# Machine-learning estimates for materials that may not exist (not calculations)

Al in Rh at 900 K | ML-r²SCAN | GB segregation free energy: -0.16 eV
Y6P5Se (C2/m) | ML-r²SCAN | bulk elastic modulus: 90 GPa
La3Zr3As2C2Cl3 (100) surface (Pmm2) | ML-r²SCAN | work function: 3.40 eV
amorphous SiO2/HfO2 gate stack with 75% Pb–25% Bi oxide dipole layer | ML-r²SCAN (remark: a learned potential made the glass; this method failed a lab check; the HfO2 is largely crystalline) | threshold voltage shift ΔVth: -0.874 V